Neural-network predictions (not first-principles results):

[ML-r2SCAN] Au2TeO6 (P42/mnm): rigidity modulus = 51 GPa
[ML-r2SCAN+rVV10 with HSE06 band edges] HgCdS2 (Pna2_1), Mg dopant on a Cd site (Mg_Cd) (remark: further charges may be stable): (+/0) level relative to the valence band maximum = 0.01 eV
[an ML model of a learned potential] glassy Si–Y–Sc–O–N (26.2 at.% Si, 9.6 at.% Y, 2.7 at.% Sc, 43.1 at.% O and 18.5 at.% N): density (d) = 3.40 g/cm3
[ML-r2SCAN+rVV10] In2AlSb3 (P4_2/mnm), indium–aluminum anti-site defect pair, charge: 0: total energy change on exchanging the positions of two nearby atoms = -0.02 eV
[ML-HSE06] RbNa2Cu3P2 (R-3m): predicted band gap = 1.20 eV
[ML-r2SCAN+rVV10] bilayer NbO2 (remark: this method failed a lab check): work of separation = 0.411 J/m²
[ML-r2SCAN+U and PBEsol+U] GdIn7Ni8O20 (P-3m1): ε(0) = 13.1
[ML-HSEsol] Hg3I2S2Cl4 (C2/m): ε(0) = 12.9
[ML-r2SCAN] crystalline Zr3WC4 on ZrO2 (remark: a learned potential made the glass; this method failed a lab check): gate electrode EWF = 3.96 eV
[ML-r2SCAN] SrTi6O13 (P-1): direction-averaged coefficient of linear thermal expansion (CLTE) at 300 K = 8.5 10⁻⁶/K
[ML-r2SCAN] HfGe2 on CdZnTe2(110): specific interfacial energy = 0.63 J/m²
[ML-r2SCAN with HSE06 band edges] 4H-SiC(000-1)–Ti2AlC interface (remark: this method failed a lab check): n-type Schottky barrier height = 0.48 eV
[ML-r2SCAN] amorphous Si95Ca5 oxynitride with 27% N (remark: a learned potential made the glass): static dielectric constant ε0 = 5.47
[ML-r2SCAN+rVV10] glassy SnSbSe (atomic ratio Sn:Sb:Se = 6:51:43) (remark: a learned potential made the glass): per-atom formation energy = -0.11 eV/atom
[ML-r2SCAN] GaN (P63mc), C on N's site (remark: further charges may be stable): acceptor ionization energy (0/-) = 0.84 eV
[ML-r2SCAN+rVV10] (211) zinc blende MgTe surface, from the bulk band edges: E_vac − E_VBM = 6.73 eV
[ML-r2SCAN+rVV10] CoO-terminated PtCoO2(01−11)/Ir(111) interface (remark: this method failed a lab check): work of separation = 2.62 J/m²
[ML-r2SCAN] amorphous Fe43B47W10 (remark: a learned potential made the glass): per-atom formation energy = 0.01 eV/atom
[ML-r2SCAN+rVV10] K2LiBS3 (C2): rigidity modulus = 10.2 GPa
[ML-r2SCAN+rVV10 with HSE06 band edges] Al(111)/1L-HfSe2 (remark: this method failed a lab check): n-type Schottky barrier height = 0.21 eV
[ML-r2SCAN with HSE06 band edges] NbAg3S2O2 (P-1), Ag vacancy (V_Ag) (remark: further charges may be stable): acceptor ionization energy (0/-) = 0.12 eV
[ML-r2SCAN+rVV10] R-3c LaAlO3(01-12) on Fm-3m Rh2P(111) (remark: this method failed a lab check): work of separation = 1.47 J/m²
[ML-r2SCAN with HSE06 band edges] WMoTe2Se2 (P-6m2), Mo vacancy (V_Mo), at the allowed chemical potentials that minimize its formation energy (remark: further charges may be stable): formation energy ΔEf with the Fermi level at the center of the bandgap = 2.89 eV
[ML-r2SCAN] Mg3CuNi2Ge6 (P4/mmm): formation energy per atom = -0.09 eV/atom